Estimated by a model fitted to DFT

Cu(001) on BN(110) (zinc blende structure) was studied in ML-predicted r2SCAN+rVV10 (remark: this method failed its lab check), where its interface separation energy equals 1.39 J m⁻².